In0.125Ga0.875As0.125Sb0.875/InP heterojunction on a (001) InAs substrate by ML-HSE06 + spin-orbit coupling (remark: this method failed a lab check) => VBM of In0.125Ga0.875As0.125Sb0.875 relative to InP 0.82 eV
amorphous SiO2/HfO2 with a mixed-oxide dipole layer (50% Al, 50% Mg) by ML-r²SCAN (remark: a learned potential made the glass; this method failed a lab check; the HfO2 is largely crystalline) => Vt shift -0.129 V
KCd(CO3)F in P-6c2, hexagonal by ML-r2SCAN+U and HSE06 => clamped-ion dielectric permittivity ε(∞) 2.42
Sr2Ca2BiSbAu2 in F-43m, cubic by ML-r2SCAN+rVV10 (remark: without LO-TO splitting) => highest Γ-point phonon frequency 158 cm^-1
YbPdSn in Pnma, orthorhombic by ML-HSE06 => predicted bandgap 0.00 eV
P42/mnm CoF2(100) on I-42d CuInS2(110) by ML-r2SCAN+rVV10 (remark: this method failed a lab check) => W_sep 0.67 J/m²
Sr2V(BO3)2 in R-3m, rhombohedral by ML-r2SCAN+U => electron band mass 0.53 m_0
a-(PbO)0.86(GeO2)0.14 by ML-r2SCAN+rVV10 (remark: a learned potential made the glass) => ΔEf -1.36 eV atom⁻¹
PbZrO3/PbHfO3 heterojunction on a (001) SrZr0.25Sn0.75O3 substrate by an ML model of a dielectric-dependent hybrid + spin-orbit coupling (remark: this method failed a lab check) => VBM of PbZrO3 relative to PbHfO3 0.03 eV
Cu16B15PS32 in P-4, tetragonal by ML-r2SCANh => ΔHf -0.45 eV atom⁻¹
Pd(110)–1L α-In2Se3 (octahedral In down) interface by ML-r2SCAN+rVV10 with HSE06 band edges (remark: this method failed a lab check) => electron barrier height -0.22 eV
(103)-oriented ZrZn3Ga14Ag7H14 surface in I4/mmm, tetragonal by ML-r²SCAN => Ead of H using r²SCAN -0.13 eV
Lu12Sn2MoO21 in P-1, triclinic by ML-r2SCAN+U and HSE06 => static dielectric constant 15.5
a-(SiO2)0.889(Al2O3)0.111 by an ML model of a learned potential => mass per unit volume 2.25 g/cm³
a-Ge4As16Se80 by ML-r2SCAN+D3 (remark: a learned potential made the glass) => formation energy E_f 0.02 eV atom⁻¹
a-In19Ag12Te4Se65 by ML-r2SCAN with HSE06's shift (remark: a learned potential made the glass; this method failed a lab check) => predicted band gap energy by the Tauc method 0.92 eV